Predictions of a model fitted to DFT:

Cs2CeF2Cl4 (space group I4/mmm)
functional: ML-r²SCAN with spin–orbit coupling
VB spin splitting: 0.00 meV

Na10AlV3Se9O5 (space group P-42m)
functional: ML-r²SCAN with spin–orbit coupling
VB spin splitting: 0.03 meV